CaGaSiAs$_{3}$ in Cc by ML-r2SCAN shifted to the HSE06 gap => α$_{direct}$ at λ = 589 nm 3.1 per μm